Approximate values: calculated results with some random noise added.

Within approximate r²SCAN, the free energy change per solute atom on segregation from the bulk to grain boundaries for Ag alloyed with H (T = 400 K) comes to 0.03 eV.
Modelling Ta in Cu at 500 K with approximate r²SCAN, one finds that the free energy change per solute atom on segregation from the bulk to grain boundaries is -0.5 eV.
Estimated free energy change per solute atom on segregation from the bulk to grain boundaries for Ta alloyed with Zr (T = 700 K) (approximate r²SCAN): about -0.67 eV.
Density functional theory with approximate r²SCAN puts the free energy change per solute atom on segregation from the bulk to grain boundaries for W alloyed with Pd (T = 400 K) at -1.32 eV.
As for Au alloyed with Ge (T = 650 K), the free energy change per solute atom on segregation from the bulk to grain boundaries with approximate r²SCAN comes out at -0.2 eV.
Property: free energy change per solute atom on segregation from the bulk to grain boundaries; system: Ag alloyed with Si (T = 550 K); approximate r²SCAN value: -0.41 eV.
In approximate r²SCAN, the free energy change per solute atom on segregation from the bulk to grain boundaries associated with Ti alloyed with K (T = 500 K) is about -0.3 eV.
The free energy change per solute atom on segregation from the bulk to grain boundaries for Li in Mo at 600 K, according to approximate r²SCAN, is -0.49 eV.
System: Ru alloyed with Ta (T = 850 K); functional: approximate r²SCAN; free energy change per solute atom on segregation from the bulk to grain boundaries: about -0.17 eV.
For Pt alloyed with Hf (T = 550 K), we find the approximate r²SCAN free energy change per solute atom on segregation from the bulk to grain boundaries to be about 0.04 eV.
Going by approximate r²SCAN, the free energy change per solute atom on segregation from the bulk to grain boundaries for Co alloyed with Bi (T = 850 K) should be -1.5 eV.
Property: free energy change per solute atom on segregation from the bulk to grain boundaries; system: Pd alloyed with Hg (T = 450 K); approximate r²SCAN value: about -0.22 eV.
For Zr in Ag at 700 K, the approximate r²SCAN free energy change per solute atom on segregation from the bulk to grain boundaries is about 0.0 eV.
